formula	symmetry	functional	result
BaGeV2O8	C2/m	ML-DFT (r2SCAN)	13 component of the elastic stiffness tensor in Voigt notation 29 GPa
Sr5C3	C2/c	ML-r²SCAN+rVV10	DOS at EF 0.558 per eV per atom